Please note that all values here are machine-learned estimates of the indicated method's results, not actual calculations or measurements. Some random noise has been added.

In the ML-r2SCAN+rVV10 description of the interface between Cu(111) and Ta-ended Ta2N(0001) (ε-Fe2N structure) containing F at 0.62 monolayer coverage (remark: this method has passed no lab check, and failed one on pairs that react), the relaxed work of adhesion is 0.48 J/m².
Result for lithium niobate-type LiTaO3(10-10) coated with Pt(001), with 0.47 ML of N at the boundary (remark: this method failed a lab check: a work of adhesion's change between two substrates), ML-r2SCAN+rVV10 level, impurity-modified work of separation: about 0.82 J/m2.
The entry for the RuAl(110)/β-gallia-type Al2O3(100) interface after the addition of P at a dose of 5.1e14 cm^-2 (remark: not checked against measurements) records the ML-r2SCAN separation energy per unit area (after relaxation, impurity kept on the side that minimizes the energy) as 0.13 J/m2.
Evaluating the impurity-modified work of separation for the Ni(111)/VN(110) (rock salt structure) interface after the addition of 10.1 atoms of Cl per square nanometre (remark: this method has passed no lab check, and failed one on pairs that react) with ML-r2SCAN+rVV10 gives 0.9 J/m2.
